These calculated values have been blurred a little, so none is exact.

The approximate HSE06 value of the transition level below conduction band (+2/+1) for the O-P pair (O_C–P_C) in diamond (C) is about 4.84 eV.
We report the approximate HSE06 binding energy (positive if they attract) (Fermi level at mid-gap) for Ca on Zr's site next to a vacancy of O in monoclinic ZrO2 (P21/c) as 1.46 eV.
Going by approximate HSE06, the binding energy (positive if they attract) (between neutral defects) for Ge on Y's site next to a vacancy of O in cubic Y2O3 (Ia-3) should be about 2.83 eV.
Q: What is the approximate dielectric-dependent hybrid + spin-orbit coupling hole barrier from the first layer into the second for a PbSnO₃/La₀.₅Y₀.₅ScO₃ heterostructure grown on La₀.₅Y₀.₅ScO₃(001)? A: 0.4 eV.
